Properties predicted by machine learning for real and hypothetical materials:

Pd(111)/monolayer ZrS₃ by ML-r²SCAN+rVV10 -> work of separation without relaxation 1.8 J m⁻²
Al₂VSi₂O₈ in P3̄ by ML-HSE06 -> ε_∞ 2.6
Mg₂Hg₅Te₄PS₂ in P1, (111̄) facet by ML-r²SCAN+rVV10 -> vacuum work function 5.1 eV
SnPdSi₃ in I4mm, neutral V_Si, in the silicon-rich limit by ML-r2SCAN -> formation energy E_f 0.3 eV
Fm3̄m SnF₃(111) on a F4̄3m GaAs(110) substrate by ML-r²SCAN+rVV10 with HSE06 band edges -> VBM of the film relative to the substrate -2.5 eV
Sr2CrN3 in P-1, O on N's site by ML-r²SCAN with HSE06 band edges (remark: further charges may be stable) -> charge-state transition level (+/0) referenced to the VBM 1.2 eV
CaSr/amorphous ZrO₂ gate stack by ML-r2SCAN (remark: a learned potential made the glass; this method failed a lab check) -> effective work function 3.5 eV
MnCoGe in P3̄m1, (112̄0) facet by ML-r2SCAN -> surface energy per unit area 1.4 J m⁻²
Bi₂ZnZrO₆ in R3, Mn_Zr, under the most favorable growth conditions for the defect by ML-r²SCAN with HSE06 band edges (remark: further charges may be stable) -> formation energy (E_F = E_g/2) 0.0 eV
Zn(0001) bonded to CaTiO₃(001) (orthorhombic perovskite type) by ML-r²SCAN+rVV10 with HSE06 band edges -> Schottky barrier height for electrons 0.2 eV
LaCd₁₄Ga₈As₇O₁₀ in P1̄ by ML-r²SCAN+rVV10 (remark: without LO-TO splitting) -> maximum zone-center phonon frequency (no LO-TO splitting) 551 1/cm
amorphous Al89Y7Sc4 oxynitride with 28% N by ML-r2SCAN (remark: a learned potential made the glass) -> formation energy per atom -2.6 eV atom⁻¹